Machine-learning estimates, not calculations

When cubic La(110) on NiF2(110) is calculated with surrogate r²SCAN+rVV10 (remark: this method failed a lab check: work of separation), the W_sep is 1.11 J/m^2.
We ran surrogate r²SCAN+rVV10 on TaNi3(001) on SiO2(101) [P41212] (remark: this method failed a lab check: work of separation) and found that its W_sep is 2.46 J/m^2.
When TaN(10-10) [P-6m2] on Nb3B2(100) is calculated with surrogate r²SCAN+rVV10, the W_sep is 3.16 J/m^2.
We ran surrogate r²SCAN+rVV10 on Pnma PtGe(001) on Pm-3m AuZn(111) and found that its W_sep is 2.2 J/m^2.
We ran surrogate r²SCAN+rVV10 on P6/mmm TaB2(0001) on Fm-3m HfN(100) and found that its W_sep is 3.32 J/m^2.
When Ni5Ge3(110) on Tl(10-11) is calculated with surrogate r²SCAN+rVV10, the W_sep is 1.69 J/m^2.
We ran surrogate r²SCAN+rVV10 on LiTl(100) on Sc4C3(110) (remark: this method failed a lab check: work of separation) and found that its W_sep is 1.63 J/m^2.
We ran surrogate r²SCAN+rVV10 on P63/mmc Ti2GaN(0001) on Cmcm HfGe2(010) and found that its W_sep is 4.64 J/m^2.
When Zn(0001) on HfC(110) (rock salt structure) is calculated with surrogate r²SCAN+rVV10 (remark: this method has passed no lab check, and failed one on pairs that react), the W_sep is 3.09 J/m^2.
We ran surrogate r²SCAN+rVV10 on NbSi2(10-10) on AgGaTe2(101) (remark: this method failed a lab check: work of separation) and found that its W_sep is 1.66 J/m^2.
When P6/mmm TaB2(10-12) on I41md NbP(101) is calculated with surrogate r²SCAN+rVV10, the W_sep is 3.2 J/m^2.
When Hf(0001) on C(111) (diamond structure) is calculated with surrogate r²SCAN+rVV10 (remark: this method failed its lab check), the W_sep is 3.1 J/m^2.
When RbLaS2(10-14) on CaHI(001) is calculated with surrogate r²SCAN+rVV10, the W_sep is 0.25 J/m^2.
When the Co(0001)/Nb-terminated NbB2(0001) interface is calculated with surrogate r²SCAN+rVV10 (remark: this method has passed no lab check, and failed one on pairs that react), the W_sep is 5.26 J/m^2.
We ran surrogate r²SCAN+rVV10 on TiGe2(111) on Ni2Si(001) and found that its W_sep is 2.89 J/m^2.
When the TiN(001)/PbWO4(001) interface is calculated with surrogate r²SCAN+rVV10 (remark: this method failed a lab check: a work of adhesion's change between two substrates), the W_sep is 1.22 J/m^2.